Ba$_2$TiS$_4$ [P2$_1$/m, No. 11], aluminum replacing titanium
functional: ML-r²SCAN+rVV10 with HSE06 band edges
remark: further charges may be stable
(0/-) charge transition level above the VBM: 1.04 eV

YRhZn [Cmcm, No. 63], interstitial rhodium ($\mathrm{Rh_{i}}$) diffusion, path: the easiest
functional: ML-r²SCAN on a learned potential's paths
barrier height for migration: 0.76 eV

single-layer SnSe contacted by CoSi$_2$ (110)
functional: ML-r²SCAN+rVV10
work of separation without relaxation: 1.60 J m⁻²

Y5Ni2Bi [I4/mcm]
functional: ML-r²SCAN
average linear thermal expansion coefficient at 300 K: 14.7 10⁻⁶/K

LaGaZrO5 [C2/c]
functional: ML-r²SCAN
hole effective mass: 2.39 m_e

Al$_5$As$_3$S$_3$ [Cm, No. 8]
functional: ML-r²SCAN+rVV10
bulk elastic modulus: 56 GPa

Ba$_2$CaW$_2$N$_2$ (011) surface [P2$_1$/m, No. 11]
functional: ML-r²SCAN
work function: 2.30 eV

SiC (110) [F-43m] covered by cubic AcH$_2$ (111)
functional: ML-r²SCAN+rVV10
remark: this method failed a lab check
work per unit area to separate the interface into two free surfaces: 2.37 J m⁻²